Properties predicted by machine learning for real and hypothetical materials:

We ran ML-r²SCAN on a (103)-oriented GaPdMn surface (space group I4mm) and found that its vacuum work function is 4.39 eV.

When Cr2TiCs4Sb2O15 (space group Pnma) is calculated with ML-GW (G₀W₀@r²SCAN), the predicted band gap Eg is 4.75 eV.

When Rh6Cu3In (space group P3m1) is calculated with ML-revTPSS, the heat of formation is -0.03 eV atom⁻¹.

We ran ML-r²SCANh on Mg3In4SeO8 (space group R-3m) and found that its predicted band gap Eg is 2.08 eV.